Surrogate-model predictions

{"compound": "TbAs (100)/InP (100) junction", "method": "surrogate r2SCAN+rVV10", "remark": "this method failed a lab check: work of separation", "work of separation [J m-2]": 1.19}
{"compound": "VP (10-10)/NdSb (100) junction", "method": "surrogate r2SCAN+rVV10", "work of separation [J m-2]": 1.45}